A fitted model's guesses for known or invented materials (not calculations):

β-Al0.75Ga1.25O3/β-Al0.75In0.25GaO3 on β-Al0.25Ga1.75O3(010)
functional: an ML model of a dielectric-dependent hybrid with spin–orbit coupling
remark: this method failed a lab check
conduction band discontinuity ΔE$_c$ (positive if higher in β-Al$_{0.75}$In$_{0.25}$GaO$_3$): -0.28 eV

Ag$_{15}$Hg$_2$Al$_{15}$O$_{32}$ (R$\bar{3}$m)
functional: ML-r2SCAN
ΔH$_f$: -2.03 eV atom⁻¹